Machine-learning estimates, not calculations

Calculations on vacancy-mediated Mg diffusion on the C sublattice in hexagonal CSi in P6₃mc (4H, charge state -1) with surrogate HSE yield a migration barrier of 4.68 eV.
Calculations on Coᵢ migration in cubic TeZn in F4̄3m (zinc-blende, charge state +2) with ML-estimated r²SCAN yield a migration barrier of 0.44 eV.